Estimates for ideal, clean interfaces

When the Ag(111)/ZrSiS(001) interface is calculated with ML-r²SCAN+rVV10, the work per unit area to separate the interface into two free surfaces is 0.9 J/m2.
When Fm-3m Ag(111) on Pm-3n Nb3Sn(110) is calculated with ML-r²SCAN+rVV10, the work per unit area to separate the interface into two free surfaces is 2.9 J/m2.
We ran ML-r²SCAN+rVV10 on the Nb2O5(100)/BeSiN2(100) interface and found that its work per unit area to separate the interface into two free surfaces is 2.6 J/m2.
When Pm-3m YPd3(111) on Pbcm CaNb2O4(010) is calculated with ML-r²SCAN+rVV10 (remark: this method failed a lab check: work of separation), the work per unit area to separate the interface into two free surfaces is 1.5 J/m2.
We ran ML-r²SCAN+rVV10 on the Y5Si3(10-10)/ZnSb(010) interface (remark: this method failed a lab check: work of separation) and found that its work per unit area to separate the interface into two free surfaces is 2.3 J/m2.
When the Cu3Sn(100)/Sb(0001) interface is calculated with ML-r²SCAN+rVV10, the work per unit area to separate the interface into two free surfaces is 0.9 J/m2.
We ran ML-r²SCAN+rVV10 on the Mg2PN3(100)/MgB9N(0001) interface and found that its work per unit area to separate the interface into two free surfaces is 1.4 J/m2.
We ran ML-r²SCAN+rVV10 on P63/mmc Re(0001) on Fm-3m Pt(111) and found that its work per unit area to separate the interface into two free surfaces is 6.1 J/m2.
When the ZrTe3(10-1)/Ta2AlC(0001) interface is calculated with ML-r²SCAN+rVV10, the work per unit area to separate the interface into two free surfaces is 2.8 J/m2.
We ran ML-r²SCAN+rVV10 on the Ni3C(11-23)/Co2MnSi(211) interface and found that its work per unit area to separate the interface into two free surfaces is 4.1 J/m2.
When the TiRe(111)/AuSn4(001) interface is calculated with ML-r²SCAN+rVV10, the work per unit area to separate the interface into two free surfaces is 3.4 J/m2.
When the LaH2(111)/GaS(0001) interface is calculated with ML-r²SCAN+rVV10 (remark: this method failed a lab check: work of separation), the work per unit area to separate the interface into two free surfaces is 0.7 J/m2.
We ran ML-r²SCAN+rVV10 on the Ni2Si(001)/Au(111) interface and found that its work per unit area to separate the interface into two free surfaces is 2.8 J/m2.
We ran ML-r²SCAN+rVV10 on P4/nmm ZrSiS(001) on Cmcm HfSi2(001) and found that its work per unit area to separate the interface into two free surfaces is 1.2 J/m2.
We ran ML-r²SCAN+rVV10 on the AgScO2(0001)/B6O(01-12) interface and found that its work per unit area to separate the interface into two free surfaces is 1.7 J/m2.
We ran ML-r²SCAN+rVV10 on the NiGe(011)/ThN(100) interface and found that its work per unit area to separate the interface into two free surfaces is 2.1 J/m2.
When Pm-3m TlBr(110) on Pnma MoO3(100) is calculated with ML-r²SCAN+rVV10, the work per unit area to separate the interface into two free surfaces is 0.2 J/m2.
When Pb(001) bonded to Al2O3(11−20) (corundum structure) is calculated with ML-r²SCAN+rVV10 (remark: this method failed a lab check: a work of adhesion's change between two substrates), the reversible work per unit area to separate the interface into two free surfaces is 0.5 J/m2.
When the BiScO3(010)/AgBr(110) interface is calculated with ML-r²SCAN+rVV10, the work per unit area to separate the interface into two free surfaces is 0.8 J/m2.
We ran ML-r²SCAN+rVV10 on the Zr3Te(100)/RbF(100) interface (remark: this method failed a lab check: work of separation) and found that its work per unit area to separate the interface into two free surfaces is 0.8 J/m2.
When the PtSn(10-10)/ZrNi3(10-10) interface is calculated with ML-r²SCAN+rVV10, the work per unit area to separate the interface into two free surfaces is 3.5 J/m2.
We ran ML-r²SCAN+rVV10 on the VB2(10-11)/LaCu2(10-11) interface and found that its work per unit area to separate the interface into two free surfaces is 3.1 J/m2.
We ran ML-r²SCAN+rVV10 on the SiTe2(10-10)/YF3(101) interface (remark: this method failed a lab check: work of separation) and found that its work per unit area to separate the interface into two free surfaces is 0.2 J/m2.
When the Nb4AlC3(0001)/RbF(100) interface is calculated with ML-r²SCAN+rVV10 (remark: this method failed a lab check: work of separation), the work per unit area to separate the interface into two free surfaces is 0.4 J/m2.
We ran ML-r²SCAN+rVV10 on the Ta(111)/Cu(111) interface and found that its work per unit area to separate the interface into two free surfaces is 3.6 J/m2.
We ran ML-r²SCAN+rVV10 on Pm-3m YPt3(110) on P63/mmc Zr3Al3C5(0001) and found that its work per unit area to separate the interface into two free surfaces is 4.1 J/m2.
We ran ML-r²SCAN+rVV10 on Ag(001) on SrVO3(110) (cubic perovskite structure) (remark: this method has passed no lab check, and failed one on pairs that react) and found that its reversible work per unit area to separate the interface into two free surfaces is 0.8 J/m2.
When I-4 Zr3Te(110) on Pm-3m HoTl(100) is calculated with ML-r²SCAN+rVV10, the work per unit area to separate the interface into two free surfaces is 3 J/m2.
We ran ML-r²SCAN+rVV10 on P63/mmc La(0001) on Pm-3m TbMg(110) and found that its work per unit area to separate the interface into two free surfaces is 1.5 J/m2.
When Pnma ZrGe(001) on P21/m TaSe3(001) is calculated with ML-r²SCAN+rVV10, the work per unit area to separate the interface into two free surfaces is 1.1 J/m2.
When the LiGa(100)/V2AlC(0001) interface is calculated with ML-r²SCAN+rVV10, the work per unit area to separate the interface into two free surfaces is 2.9 J/m2.
When the VN(100)/MoB(001) interface is calculated with ML-r²SCAN+rVV10, the work per unit area to separate the interface into two free surfaces is 2.8 J/m2.